Estimates for ideal, clean interfaces

Crystal & Method & Remark & Work of separation [J/m²] \\
\hline
Immm K2PtS2(011) on Pnma CaSnO3(010) & ML-predicted r²SCAN+rVV10 & - & 0.63 \\
tetragonal molybdenum dioxide (001) deposited on NiMnSb(111) & ML-predicted r²SCAN+rVV10 & - & 2.57 \\
Zr5Al3C(10-10) deposited on ruthenium disulfide (100) & ML-predicted r²SCAN+rVV10 & this method failed a lab check: work of separation & 2.97 \\
trigonal germanium dioxide (10-10) deposited on ferric oxide (01-12) & ML-predicted r²SCAN+rVV10 & - & 2.48 \\